At the ML-r²SCAN+U level, LuAlCO (P63mc) shows a bulk modulus of 170 GPa.